Estimates from a network trained on simulations for known or invented materials

ML-DFT (r2SCAN) predicts that a neutral missing calcium atom (VCa) in orthorhombic Ca4In4PPt3 (#43) (Ca-rich) has a formation enthalpy of 2.83 eV.